Compound & Symmetry & System & Method & Remark & Midgap formation energy [eV] \\
\hline
rhombohedral InMgPSe & R3m & In vacancy (V$_{\mathrm{In}}$), growth conditions giving the lowest defect formation energy & ML-r²SCAN+rVV10 with HSE06 band edges & further charges may be stable & 3.3 \\
α-Mo$_{3}$Bi$_{2}$O$_{12}$ & - & Mn replacing Mo (Mn$_{\mathrm{Mo}}$), growth conditions giving the lowest defect formation energy & ML-r²SCAN with HSE06 band edges & further charges may be stable & 2.3 \\